Estimates from a network trained on simulations for materials that may not exist:

CaMg₂Sb₂(101̄1)/GaP(110) stack
functional: ML-r²SCAN+rVV10 with HSE06 band edges
valence band lineup (CaMg₂Sb₂ measured from GaP): 0.85 eV

KMgF₃(100)/CaAl₄O₇(111̄) stack
functional: ML-r²SCAN+rVV10 with HSE06 band edges
valence band lineup (KMgF₃ measured from CaAl₄O₇): -2.77 eV

Ag₂O₃(110)/Cu₃NbS₄(100) stack
functional: ML-r²SCAN+rVV10 with HSE06 band edges
valence band lineup (Ag₂O₃ measured from Cu₃NbS₄): -0.46 eV

Fm-3m RbF(100) on I4/mmm BaO2(110)
functional: ML-r²SCAN+rVV10 with HSE06 band edges
valence band lineup (RbF measured from BaO₂): -3.40 eV

Sr₂NBr(101̄1)/ZnO(101̄0) stack
functional: ML-r²SCAN+rVV10 with HSE06 band edges
valence band lineup (Sr₂NBr measured from ZnO): 1.76 eV

KDyS₂(101̄1)/monoclinic BiVO₄(110) stack, fit 2
functional: ML-r²SCAN+rVV10 with HSE06 band edges
remark: 4f levels left out
valence band lineup (KDyS₂ measured from BiVO₄): 1.33 eV

CdZnTe₂(100) [zincblende (110)]/CuCrO₂(11̄02) stack
functional: ML-r²SCAN+rVV10 with HSE06 band edges
valence band lineup (CdZnTe₂ measured from CuCrO₂): 0.65 eV

Sr₃BiN(110)/SrMg₂As₂(0001) stack
functional: ML-r²SCAN+rVV10 with HSE06 band edges
valence band lineup (Sr₃BiN measured from SrMg₂As₂): 0.93 eV

Ag₂BaSnS₄(010)/Sr₄As₂O(001) stack
functional: ML-r²SCAN+rVV10 with HSE06 band edges
valence band lineup (Ag₂BaSnS₄ measured from Sr₄As₂O): -0.22 eV

CdF₂(111)/GaP(111)B stack, fit 2
functional: ML-r²SCAN+rVV10 with HSE06 band edges
valence band lineup (CdF₂ measured from GaP): -4.45 eV

Cu₂ZnSiS₄(110)/hexagonal BN(0001) stack
functional: ML-r²SCAN+rVV10 with HSE06 band edges
valence band lineup (Cu₂ZnSiS₄ measured from BN): 1.32 eV

ferroelectric orthorhombic ZrO₂(100)/RbAlF₄(001) stack
functional: ML-r²SCAN+rVV10 with HSE06 band edges
valence band lineup (ZrO₂ measured from RbAlF₄): -0.84 eV

CsF(110)/BaO₂(001) stack
functional: ML-r²SCAN+rVV10 with HSE06 band edges
valence band lineup (CsF measured from BaO₂): -2.11 eV

AlF₃(011̄2)/CuAlS₂(101) stack, fit 3
functional: ML-r²SCAN+rVV10 with HSE06 band edges
valence band lineup (AlF₃ measured from CuAlS₂): -6.48 eV

ThO₂(111)/In₂Ge₂O₇(010) stack
functional: ML-r²SCAN+rVV10 with HSE06 band edges
valence band lineup (ThO₂ measured from In₂Ge₂O₇): 0.69 eV

cubic C(111)/cubic CdSe(110) stack
functional: ML-r²SCAN+rVV10 with HSE06 band edges
valence band lineup (C measured from CdSe): 0.00 eV

Gd₃GaO₆(110)/PbS(100) stack, fit 2
functional: ML-r²SCAN+rVV10 with HSE06 band edges
remark: 4f levels left out
valence band lineup (Gd₃GaO₆ measured from PbS): -2.54 eV

BeO(112̄0)/TiO₂(110) [P4₂/mnm] stack
functional: ML-r²SCAN+rVV10 with HSE06 band edges
valence band lineup (BeO measured from TiO₂): -0.30 eV

La₂Hf₂O₇(110)/Ge₂Sb₂Te₅(0001) stack
functional: ML-r²SCAN+rVV10 with HSE06 band edges
valence band lineup (La₂Hf₂O₇ measured from Ge₂Sb₂Te₅): -1.99 eV

LiI(100)/TiO₂(101) [P4₂/mnm] stack, fit 2
functional: ML-r²SCAN+rVV10 with HSE06 band edges
valence band lineup (LiI measured from TiO₂): 1.45 eV

P63mc AlN(10-10) on I-42d ZnGeAs2(110)
functional: ML-r²SCAN+rVV10 with HSE06 band edges
valence band lineup (AlN measured from ZnGeAs₂): -2.41 eV

Sc₂O₃(100)/hexagonal CuAlO₂(101̄0) stack
functional: ML-r²SCAN+rVV10 with HSE06 band edges
valence band lineup (Sc₂O₃ measured from CuAlO₂): -1.49 eV

RbErS₂(101̄4)/NaYS₂(101̄4) stack, fit 3
functional: ML-r²SCAN+rVV10 with HSE06 band edges
remark: 4f levels left out
valence band lineup (RbErS₂ measured from NaYS₂): 0.25 eV

BaF₂(111)/MgO(100) stack
functional: ML-r²SCAN+rVV10 with HSE06 band edges
valence band lineup (BaF₂ measured from MgO): -3.40 eV